Output of a DFT surrogate for real and hypothetical materials (not first-principles results).

ML-HSE06 hybrid DFT predicts that Ba13Ta3Ga3SiO27 (P222_1) has an estimated band gap of 4.84 eV. ML-r2SCAN+rVV10 with HSE06 band edges predicts that V(110) on ZnF2(110) (rutile structure) has an electron barrier of 1.34 eV.